Estimates for ideal, clean interfaces

| crystal | method | remark | result |
|---|---|---|---|
| α-W(110) on top of C40 NbGe2(0001) | ML-r2SCAN+rVV10 | - | work per unit area to separate the interface into two free surfaces 4.59 J m-2 |
| cubic ZrB12(111) on top of orthorhombic BaCO3(100) | ML-r2SCAN+rVV10 | this method failed a lab check: work of separation | work per unit area to separate the interface into two free surfaces 0.94 J m-2 |
| tetragonal Zr3Te(110) on top of sulvanite-type Cu3VSe4(110) | ML-r2SCAN+rVV10 | this method failed a lab check: work of separation | work per unit area to separate the interface into two free surfaces 2.78 J m-2 |
| Au(001) on W2C(111) (ζ-Fe2N structure) | ML-r2SCAN+rVV10 | this method has passed no lab check, and failed one on pairs that react | reversible work per unit area to separate the interface into two free surfaces 3.03 J m-2 |
| B2 TiRe(111) on top of cubic ZrB12(111) | ML-r2SCAN+rVV10 | - | work per unit area to separate the interface into two free surfaces 5.61 J m-2 |
| orthorhombic TiSi(210) on top of CsCl-type LiTl(110) | ML-r2SCAN+rVV10 | - | work per unit area to separate the interface into two free surfaces 1.52 J m-2 |
| Pm-3m LuPd(110) on P63/mmc Ti2InN(0001) | ML-r2SCAN+rVV10 | - | work per unit area to separate the interface into two free surfaces 3.35 J m-2 |
| P21/c Ba3P14(010) on Fm-3m CaTe(100) | ML-r2SCAN+rVV10 | - | work per unit area to separate the interface into two free surfaces 0.29 J m-2 |
| Pt(001) deposited on N-ended TaN(11−21) (ε-TaN type) | ML-r2SCAN+rVV10 | this method has passed no lab check, and failed one on pairs that react | reversible work per unit area to separate the interface into two free surfaces 3.55 J m-2 |
| tetragonal VNi3(112) on top of orthorhombic Ag2BaSnSe4(010) | ML-r2SCAN+rVV10 | this method failed a lab check: work of separation | work per unit area to separate the interface into two free surfaces 1.93 J m-2 |
| Ba(110) deposited on BN(110) (zinc blende type) | ML-r2SCAN+rVV10 | this method failed its lab check | reversible work per unit area to separate the interface into two free surfaces 1.34 J m-2 |
| Ni(001) deposited on Mo-ended A15-type Mo3Si(110) | ML-r2SCAN+rVV10 | this method has passed no lab check, and failed one on pairs that react | reversible work per unit area to separate the interface into two free surfaces 4.85 J m-2 |
| cubic MgRh2O4(100) on top of pyrite-type RuSe2(100) | ML-r2SCAN+rVV10 | - | work per unit area to separate the interface into two free surfaces 1.91 J m-2 |
| P63/mmc Co(0001) on Pm-3m LaCd(111) | ML-r2SCAN+rVV10 | - | work per unit area to separate the interface into two free surfaces 2.75 J m-2 |
| trigonal La2O3(0001) on top of tetragonal NbO2(100) | ML-r2SCAN+rVV10 | - | work per unit area to separate the interface into two free surfaces 1.94 J m-2 |
| marcasite-type NiSb2(010) on top of orthorhombic Ru4Si3(001) | ML-r2SCAN+rVV10 | - | work per unit area to separate the interface into two free surfaces 2.94 J m-2 |
| tetragonal Ti5Te4(110) on top of rhombohedral MgTiO3(0001) | ML-r2SCAN+rVV10 | this method failed a lab check: work of separation | work per unit area to separate the interface into two free surfaces 0.58 J m-2 |
| tetragonal WB(112) on top of orthorhombic PtGe2(110) | ML-r2SCAN+rVV10 | - | work per unit area to separate the interface into two free surfaces 2.19 J m-2 |
| Fm-3m HoS(100) on Fd-3m NdPt2(111) | ML-r2SCAN+rVV10 | - | work per unit area to separate the interface into two free surfaces 1.99 J m-2 |
| L21 Co2FeAl(111) on top of anti-Ruddlesden–Popper Ca4Bi2O(001) | ML-r2SCAN+rVV10 | this method failed a lab check: work of separation | work per unit area to separate the interface into two free surfaces 1.57 J m-2 |
| cubic TaIr3(110) on top of cubic Na2S(110) | ML-r2SCAN+rVV10 | this method failed a lab check: work of separation | work per unit area to separate the interface into two free surfaces 1.52 J m-2 |
| tetragonal Mn2Au(110) on top of D03 Fe3Al(111) | ML-r2SCAN+rVV10 | - | work per unit area to separate the interface into two free surfaces 3.21 J m-2 |
| R-3m BaGeF6(01-12) on Pnma Ca2Si(001) | ML-r2SCAN+rVV10 | - | work per unit area to separate the interface into two free surfaces 1.47 J m-2 |
| orthorhombic PtSi(100) on top of hcp Lu(10-11) | ML-r2SCAN+rVV10 | - | work per unit area to separate the interface into two free surfaces 4.05 J m-2 |
| cubic BaNbO3(100) on top of hexagonal NbN(10-12) | ML-r2SCAN+rVV10 | - | work per unit area to separate the interface into two free surfaces 3.34 J m-2 |
| β-WP2(111) on top of fcc Co(100) | ML-r2SCAN+rVV10 | - | work per unit area to separate the interface into two free surfaces 3.35 J m-2 |
| hexagonal Sc5Si3(10-10) on top of B20 PdGa(110) | ML-r2SCAN+rVV10 | - | work per unit area to separate the interface into two free surfaces 3.09 J m-2 |
| hexagonal NbSe2(0001) on top of rock-salt TbAs(100) | ML-r2SCAN+rVV10 | - | work per unit area to separate the interface into two free surfaces 0.8 J m-2 |
| hexagonal Pd2Si(10-10) on top of hexagonal Co(10-11) | ML-r2SCAN+rVV10 | - | work per unit area to separate the interface into two free surfaces 3.61 J m-2 |
| monoclinic Al2O3(100) on top of cubic MgAl2O4(111) | ML-r2SCAN+rVV10 | - | work per unit area to separate the interface into two free surfaces 1.73 J m-2 |
| P63mc MoN(10-11) on P-6m2 WC(11-20) | ML-r2SCAN+rVV10 | - | work per unit area to separate the interface into two free surfaces 4.64 J m-2 |
| Pm-3m YMg(100) on Pm-3m NdHg(111) | ML-r2SCAN+rVV10 | - | work per unit area to separate the interface into two free surfaces 2.15 J m-2 |